Estimates for ideal, clean interfaces

compound & method & remark & W_sep [J/m^2] \\
\hline
rhombohedral RbLuO2(10-14) with a SiO2(100) [P41212] overlayer & ML-estimated r²SCAN+rVV10 & - & 1.96 \\
cubic LaZn(110) with a cubic BaMoO3(100) overlayer & ML-estimated r²SCAN+rVV10 & - & 2.98 \\
Pb(001) on LaInO3(100) (orthorhombic perovskite structure) & ML-estimated r²SCAN+rVV10 & this method failed a lab check: a work of adhesion's change between two substrates & 0.64 \\
P63/mmc Ti(0001) on R32 Ni3Se2(10-11) & ML-estimated r²SCAN+rVV10 & - & 3.41 \\
chalcopyrite MgGeP2(001) with a cubic Ca(110) overlayer & ML-estimated r²SCAN+rVV10 & this method failed a lab check: work of separation & 2.87 \\
I4/mcm Ir3Si(001) on Fd-3m La2Sn2O7(100) & ML-estimated r²SCAN+rVV10 & this method failed a lab check: work of separation & 2.08 \\
L10 MnPt(001) with a Pu2C3-type Y2C3(100) overlayer & ML-estimated r²SCAN+rVV10 & - & 2.67 \\
tetragonal BaS3(100) with an α-BaCu2S2(101) overlayer & ML-estimated r²SCAN+rVV10 & - & 1.21 \\
cubic Nb3Sn(111) with a fcc Au(111) overlayer & ML-estimated r²SCAN+rVV10 & - & 3.32 \\
molybdenum disilicide-type MoSi2(110) with a Pb(111) overlayer & ML-estimated r²SCAN+rVV10 & this method has passed no lab check, and failed one on pairs that react & 1.45 \\
tetragonal YSi2(101) with an orthorhombic CoGe2(111) overlayer & ML-estimated r²SCAN+rVV10 & - & 2.23 \\
antifluorite Li2O(111) with an orthorhombic V2C(010) overlayer & ML-estimated r²SCAN+rVV10 & this method failed a lab check: work of separation & 1.49 \\
FeB-type HfSi(111) with a CuAu(101) overlayer & ML-estimated r²SCAN+rVV10 & this method has passed no lab check, and failed one on pairs that react & 2.6 \\
Im-3m Ta(100) on Pm-3m TmIn3(100) & ML-estimated r²SCAN+rVV10 & - & 3.37 \\
Pb(001) on Zr-ended Zr2SnC(0001) (211 MAX structure) & ML-estimated r²SCAN+rVV10 & this method has passed no lab check, and failed one on pairs that react & 2.54 \\
orthorhombic W2C(010) with a C15 LuIr2(111) overlayer & ML-estimated r²SCAN+rVV10 & - & 4.9 \\
tetragonal BaSe3(001) with a tetragonal Ca4As2O(001) overlayer & ML-estimated r²SCAN+rVV10 & - & 0.86 \\
hexagonal NbN(10-10) with a cubic LaSn3(100) overlayer & ML-estimated r²SCAN+rVV10 & - & 1.89 \\
hexagonal Sc5Si3(10-10) with a tetragonal Sn(100) overlayer & ML-estimated r²SCAN+rVV10 & - & 2.18 \\
layered LiNbO2(0001) with a TiO2(101) [I41/amd] overlayer & ML-estimated r²SCAN+rVV10 & - & 1.14 \\
pyrochlore La2Sn2O7(100) with a NaCl-type HoS(100) overlayer & ML-estimated r²SCAN+rVV10 & this method failed a lab check: work of separation & 1.91 \\
cubic KZnF3(100) with a cubic Fe(100) overlayer & ML-estimated r²SCAN+rVV10 & this method failed a lab check: work of separation & 1.69 \\
P63mc ZnO(10-10) on I41/amd YVO4(110) & ML-estimated r²SCAN+rVV10 & - & 1.03 \\
hexagonal V2AlC(0001) with a cubic VN(100) overlayer & ML-estimated r²SCAN+rVV10 & - & 4.11 \\